Estimates, from a fitted model

Columns: ML-estimated band gap [electronvolts]; ML-estimated enthalpy of formation [eV/atom]; ML-estimated thermal conductivity [W/(m K)]; ML-estimated high-frequency dielectric constant
cerium magnesium phosphide CeMg3P3 0.89, -1.06, 3.18, 8.9
Ca3Cu2(HO2)2 [I4/mmm] 2.56, -1.96, 2.42, 4.52
aluminum indium sulfide Al0.2In1.8S3 2.26, -0.81, 1.42, 6.3
Ag3AsSe3S 1.23, -0.12, 0.266, 8.3
barium neodymium tantalum oxide Ba2NdTaO6 [C2/m] 4.39, -3.42, 1.93, 4.37
sodium zirconium sulfide Na4Zr3S14 2.37, -1.26, 1.88, 5.4
ordered CdI0.5Cl1.5 4.75, -1.17, 0.99, 3.75
copper gallium indium telluride CuGa0.32In0.68Te2 1.09, -0.34, 3.23, 9.7
Ni2VHO5 2.31, -1.69, 4.35, 4.10
lithium sulfide LiS2 [Pnnm] 2.46, -0.75, 2.65, 5.5
S0.05Te0.95O2 3.58, -1.14, 1.79, 4.95
GaPrSe3 1.70, -1.50, 0.89, 7.5
Ag5TlO4 1.15, -0.30, 1.26, 7.1
tantalum silver sulfide TaAg3S4 2.61, -0.54, 0.99, 4.76
cesium silicide CsSi2 [C2/c] 1.37, -0.16, 1.52, 7.8
PdSeO 1.08, -0.46, 8.4, 11.1
SiO1.9N0.1 7.78, -3.03, 4.88, 2.25
scandium zirconium sulfide Sc1.96Zr0.04S3 [C2/m] 2.06, -2.18, 3.16, 7.0
Ba0.1411Sr1.6229H2.529I 3.18, -1.05, 1.58, 4.33
Nd0.15La2.85InGe0.5S7 2.51, -1.85, 0.91, 6.3
SiTe1.6Se0.4 1.52, -0.24, 2.15, 6.9
La10S14O 2.81, -2.59, 1.49, 6.5
K0.9Ti0.1B5.67 1.33, -0.19, 27.4, 6.5
In8S2.16Te12.84 1.07, -0.37, 0.58, 10.4
Cs3Sb0.4Cr1.6Br9 1.93, -1.46, 0.391, 3.80
RbSrPS4 3.89, -1.38, 1.05, 4.02
CaZrO0.09S2.91 2.15, -2.08, 1.61, 7.4
Cu1.85Zn0.66Cd0.352Hg0.088SnS4.1 1.33, -0.55, 2.17, 7.5
Ga1.24Sb0.76Te0.3 0.75, -0.28, 8.7, 13.7
silver platinum sulfide Ag2PtS3 [Pnma] 0.94, -0.21, 1.01, 10.5
GdO6PSr2 6.00, -3.37, 2.09, 3.42
Sr3In4Ag6Ge4S16 2.13, -0.79, 0.55, 6.3